Estimated by a model fitted to DFT

Formula & Symmetry & System & Method & Migration barrier [eV] \\
\hline
AsGa & - & interstitial tellurium (Te_{i}) diffusion, net charge 0 & estimated r2SCAN & 0.92 \\
4H-CSi & #186 & interstitial nitrogen (N_{i}) diffusion, triply positive & ML-estimated r2SCAN & 1.6 \\
polar orthorhombic HfO2 & #29 & interstitial ruthenium (Ru_{i}) diffusion, net charge 0 & ML-predicted r2SCAN & 1.88 \\
AlN & - & interstitial cobalt (Co_{i}) diffusion, doubly positive & ML-predicted r2SCAN & 1.59 \\